Rough figures, taken from calculations and perturbed at random

formula & symmetry & system & theory & remark & transition level above valence band (+1/-1) [eV] \\
\hline
monoclinic HfO2 & P21/c & La on Hf's site next to S on O's site & approximate hybrid DFT (HSE06) & a level of La_Hf–S_O may be missing & 2.36 \\